These calculated values have been blurred a little, so none is exact

| Compound | Space group | Case | Functional | Remark | Result |
|---|---|---|---|---|---|
| wurtzite GaN | P63mc | complex of Be at a site normally held by Ga and substitutional Ca on the Ga site at nearest-neighbour separation | approximate HSE06 | - | transition level below conduction band (0/-1) 2.44 eV |
| cubic BN | - | O on N's site next to S on N's site | approximate HSE06 | - | transition level below conduction band (+2/0) 1.79 eV |
| monoclinic HfO2 | - | nearest-neighbor pair of substitutional Sr on the Hf sublattice and Si on the Hf site | approximate HSE06 | some electrons of Si_Hf–Sr_Hf(-4) may be the host's own | ε(-2/-4) measured down from the conduction band edge 0.02 eV |
| tetragonal SrTiO3 | - | complex of a Sc atom occupying a Ti site and the Sr vacancy | approximate HSE06 | sensitive to the host's soft mode; the perfect host can distort, which the reference lacks; the host may rearrange around Sc_Ti–v_Sr(0) | transition level below conduction band (0/-3) 2.58 eV |
| rhombohedral LaAlO3 | - | Mg on Al's site next to a vacancy of O | approximate HSE06 | - | +2/+1 level below the conduction band minimum 4.8 eV |
| monoclinic ZrO2 | - | C_O-Hf_Zr complex | approximate HSE06 | - | +3/+1 level below the conduction band minimum 2.48 eV |
| hexagonal La2O3 | - | complex of nitrogen at an oxygen site and a H_i interstitial | approximate HSE06 | the host may rearrange around N_O–H_i(+2) | +2/0 thermodynamic level below the CBM 3.83 eV |
| α-Al2O3 | - | nearest-neighbour pair of one C atom in place of a host Al atom and the Mg_Al substitutional defect | approximate HSE06 | - | E_C − ε(+2/+1) 7.47 eV |
| wurtzite AlN | - | substitutional Cd on the Al sublattice | approximate HSE06 | - | depth of the 0/-1 level below the CBM 4.82 eV |
| α-quartz SiO2 | - | Ga on the Si site next to S substituting for O | approximate HSE06 | - | energy of the +2/+1 transition below the conduction band bottom 6.32 eV |
| sinoite (Si2N2O) | - | silicon vacancy | approximate HSE06 | a lower state of v_Si(+1) may be missing; v_Si can rearrange into a lower defect | transition level below conduction band (+1/0) 5.33 eV |
| wurtzite BeO | - | B on Be's site next to F on O's site | approximate HSE06 | B_Be–F_O can rearrange into a lower defect | E_C − ε(+2/+1) 3.52 eV |